Li<sub>7</sub>GaNb<sub>2</sub>O<sub>10</sub> in P-1
functional: ML-HSE06 hybrid DFT
estimated band gap: 5.19 eV